# Machine-learning estimates (not first-principles results)

ML-r2SCAN predicts that Cr3PtB4(010) (Pmmm) has a work function of 4.93 eV.

ML-HSE06 predicts that amorphous Sb19S53As28 (remark: a learned potential made the glass) has an estimated gap without tail states of 2.28 eV.

ML-r2SCAN gives Ho3Se(001) (Cmcm) a work function of 3.19 eV.

ML-r2SCAN gives K2HfTe3 (C2/m) an electronic permittivity of 6.64.

an ML model of a dielectric-dependent hybrid + SOC predicts that PbSnO3/Ba0.5Pb0.5TiO3 on SrTiO3(001) (remark: this method failed a lab check) has a hole barrier from the first layer into the second of -0.42 eV.

ML-r2SCAN predicts that Sr2Al4GaGe3 (P-4m2) has an estimated band gap of 0.00 eV.

ML-r2SCAN gives amorphous Si62Al27Sc11 oxide (remark: a learned potential made the glass) an estimated gap with tail states of 4.38 eV.

ML-r2SCAN with HSE06's shift gives amorphous Zr0.55Si0.45O1.06N0.62 (remark: a learned potential made the glass; this method failed a lab check) an estimated Tauc gap of 3.66 eV.

ML-r2SCAN+rVV10 predicts that a neutral Sn vacancy defect (VSn) in Ca2Fe2Sn (C2/c) (Sn-rich conditions) has a defect formation energy of 2.84 eV.

ML-r2SCAN and r2SCAN+rVV10 predicts that SnH6PbN16O8 (C2/m) has a static permittivity of 7.6.

ML-r2SCAN+rVV10 gives Ba2ScMg2Bi4 (C2/m) an estimated band gap of 0.00 eV.

ML-HSE06 gives Al substituting for Mg (AlMg) in ordered Mg0.25Cd0.75S (P-43m) (remark: further charges may be stable) a transition level above valence band (+1/0) of 2.66 eV.